None of the values below was calculated or measured; each is a machine-learned estimate of what the named method would yield. Some random noise has been added.

For an overlayer of Sb(0001) on monazite-type LaPO4(010) with 9.3e14 atoms/cm² of chlorine at the buried interface (remark: this method failed a lab check: a work of adhesion's change between two substrates), the relaxed work of adhesion expected from surrogate r2SCAN+rVV10 is 0.4 J/m2.
Surrogate r2SCAN puts the interface segregation energy (lowest-energy interface site minus semiconductor bulk site) for Ta5Si3 on Si(111) with the tungsten interstitial at the interface (remark: an idealized interface) at -3.02 eV.
In the surrogate HSE06 description of the Cd_Hf–O_i complex in zircon-type hafnium orthosilicate, the association energy (neutral defects, positive if bound) is 1.14 eV.
Within the surrogate HSE06 approximation, the association energy for neutral defects (energy cost of separating the pair) for Ti on Ga's site next to interstitial Al in zinc-blende GaSb (F-43m) takes the value 1.49 eV.
According to surrogate HSE06, the pair binding energy for neutral pair from neutral constituents (positive means attraction) for Hf on Sn's site next to interstitial Nb in alpha-SnO (P4/nmm) equals -0.1 eV.
The value we adopt for the surrogate HSE06 pairing energy (> 0 is attractive) for neutral pair from neutral constituents of Nb on Y's site next to interstitial F in cubic Y2O3 (Ia-3) is about 5.2 eV.
Q: What is the surrogate r2SCAN segregation energy for the Ru2Si (Co2Si type)/Ge(111) heterointerface hosting one aluminum atom in place of a host Ge atom (remark: an idealized interface)? A: -1.1 eV.
If you need the Eb (neutral defects, > 0 is attractive) for Ti on Ge's site next to interstitial Cu in diamond-cubic Ge (Fd-3m), surrogate HSE06 gives 0.8 eV.
Modelling rhombohedral MoB2-type MoB2(10-14) coated with Mg(0001), with an amount of chlorine equivalent to 0.92 ML at the boundary (remark: this method has passed no lab check, and failed one on pairs that react) with surrogate r2SCAN+rVV10, one finds that the relaxed interfacial work of separation is about 0.5 J/m2.
Density functional theory with surrogate r2SCAN+rVV10 puts the relaxed work of separation (impurity left on the energetically preferred surface) for Au(111) on B-terminated CuAl2-type W2B(001) with 7.6 atoms of chromium per square nanometre trapped beneath the film (remark: this method has passed no lab check, and failed one on pairs that react) at 3.42 J/m2.
The binding energy of the complex (positive means attraction) for neutral pair from neutral constituents that surrogate HSE06 assigns to the vacancy-Ru pair (Va_Zn–Ru_Zn) in zinc-blende ZnSe (F4̄3m) is about 2.5 eV.
Note that the surrogate r2SCAN work of separation for the Bi(0001)/Al-terminated 211 MAX-type V2AlC(0001) junction incorporating a sheet density of 7.8e14 fluorine atoms per cm² (remark: not checked against measurements) is 0.1 J/m2.
The pair binding energy for neutral defects (positive = bound) obtained with surrogate HSE06 for the Zn–C complex (Zn_i–C_i) in diamond cubic Si (No. 227) is 1.7 eV.
